Machine-learning estimates, not calculations

hexagonal Hf<sub>2</sub>S(0001)/rhombohedral NaYS<sub>2</sub>(10-14) stack
functional: ML-predicted r2SCAN+rVV10
remark: this method failed a lab check: work of separation
work of separation: 1.28 J/m²

tetragonal TiAl(101)/tetragonal W<sub>5</sub>Si<sub>3</sub>(100) stack
functional: ML-predicted r2SCAN+rVV10
work of separation: 2.95 J/m²

cubic LaMg<sub>2</sub>(111)/hexagonal Ho(0001) stack
functional: ML-predicted r2SCAN+rVV10
work of separation: 2.09 J/m²

cubic CoSi(100)/cubic PrMg<sub>2</sub>(111) stack
functional: ML-predicted r2SCAN+rVV10
work of separation: 2.9 J/m²

Cu(111) deposited on Sr-terminated SrVO<sub>3</sub>(001)
functional: ML-predicted r2SCAN+rVV10
remark: this method has passed no lab check, and failed one on pairs that react
work of separation: 1.04 J/m²

C2 Ni5Ge3(110) on Cmcm TlI(001)
functional: ML-predicted r2SCAN+rVV10
remark: this method failed a lab check: work of separation
work of separation: 0.89 J/m²

cubic Ti<sub>3</sub>AlN(100)/cubic PdAs<sub>2</sub>(110) stack
functional: ML-predicted r2SCAN+rVV10
work of separation: 2.72 J/m²

hexagonal NbAu<sub>2</sub>(10-10)/cubic TiIr<sub>3</sub>(111) stack
functional: ML-predicted r2SCAN+rVV10
work of separation: 5.41 J/m²

cubic Co<sub>2</sub>MnSi(111)/orthorhombic OsP<sub>2</sub>(010) stack
functional: ML-predicted r2SCAN+rVV10
remark: this method failed a lab check: work of separation
work of separation: 3.43 J/m²

cubic ZrN(100)/hexagonal Zn(0001) stack
functional: ML-predicted r2SCAN+rVV10
work of separation: 1.67 J/m²

R-3m PtCoO2(0001) on Im-3m Na(110)
functional: ML-predicted r2SCAN+rVV10
work of separation: 3.5 J/m²

cubic ErSb(100)/cubic BeS(100) stack
functional: ML-predicted r2SCAN+rVV10
remark: this method failed a lab check: work of separation
work of separation: 0.93 J/m²

La(001) deposited on NaCl(110)
functional: ML-predicted r2SCAN+rVV10
remark: this method failed a lab check: a work of adhesion's change between two substrates
work of separation: 0.59 J/m²

P-31c Ti6O(0001) on P63/mmc Na3P(0001)
functional: ML-predicted r2SCAN+rVV10
remark: this method failed a lab check: work of separation
work of separation: 1.15 J/m²

tetragonal WSi<sub>2</sub>(001)/trigonal SnSe<sub>2</sub>(0001) stack
functional: ML-predicted r2SCAN+rVV10
remark: this method failed a lab check: work of separation
work of separation: 1.28 J/m²

CuZn(110) on IrO2(110) (rutile structure)
functional: ML-predicted r2SCAN+rVV10
remark: this method has passed no lab check, and failed one on pairs that react
work of separation: 2.47 J/m²

orthorhombic ScSi(010)/orthorhombic InS(100) stack
functional: ML-predicted r2SCAN+rVV10
remark: this method failed a lab check: work of separation
work of separation: 1.49 J/m²

cubic Ta(110)/cubic KI(100) stack
functional: ML-predicted r2SCAN+rVV10
remark: this method failed a lab check: work of separation
work of separation: 0.42 J/m²

P-3m1 PtSe2(0001) on C2/m Lu2Si2O7(110)
functional: ML-predicted r2SCAN+rVV10
remark: this method failed a lab check: work of separation
work of separation: 0.41 J/m²

CuAu(101) deposited on CoO-terminated PtCoO<sub>2</sub>(01−11)
functional: ML-predicted r2SCAN+rVV10
remark: this method has passed no lab check, and failed one on pairs that react
work of separation: 1.99 J/m²

orthorhombic Ru<sub>2</sub>Si(001)/cubic ZnGa<sub>2</sub>O<sub>4</sub>(111) stack
functional: ML-predicted r2SCAN+rVV10
remark: this method failed a lab check: work of separation
work of separation: 2.46 J/m²

cubic Ti<sub>3</sub>AlC(100)/cubic SnF<sub>3</sub>(110) stack
functional: ML-predicted r2SCAN+rVV10
remark: this method failed a lab check: work of separation
work of separation: 2.23 J/m²

cubic CoSi(100)/cubic V<sub>3</sub>Sb(100) stack
functional: ML-predicted r2SCAN+rVV10
work of separation: 3.67 J/m²

Fm-3m Rb2PtCl6(100) on F-43m LiZnN(100)
functional: ML-predicted r2SCAN+rVV10
work of separation: 0.84 J/m²

I4/mmm Na2HgO2(001) on F-43m LiZnN(110)
functional: ML-predicted r2SCAN+rVV10
work of separation: 1.05 J/m²

Pm-3m TiRu(111) on P63/mmc Lu(0001)
functional: ML-predicted r2SCAN+rVV10
work of separation: 4.31 J/m²

cubic ScPd<sub>3</sub>(110)/tetragonal NbP(001) stack
functional: ML-predicted r2SCAN+rVV10
work of separation: 3.89 J/m²

orthorhombic HfTe<sub>5</sub>(010)/cubic Nb(111) stack
functional: ML-predicted r2SCAN+rVV10
work of separation: 2.11 J/m²

trigonal ZrTe<sub>2</sub>(0001)/SiC(111)A [F-43m] stack
functional: ML-predicted r2SCAN+rVV10
remark: this method failed a lab check: work of separation
work of separation: 0.74 J/m²

tetragonal Nb<sub>3</sub>Si(110)/cubic K<sub>2</sub>S(110) stack
functional: ML-predicted r2SCAN+rVV10
remark: this method failed a lab check: work of separation
work of separation: 1.24 J/m²

tetragonal Hf<sub>2</sub>Ge(112)/tetragonal YSi<sub>2</sub>(103) stack
functional: ML-predicted r2SCAN+rVV10
work of separation: 2.71 J/m²

Y(0001) on MgSiN2(100) (β-NaFeO2 structure)
functional: ML-predicted r2SCAN+rVV10
remark: this method failed its lab check
work of separation: 2.47 J/m²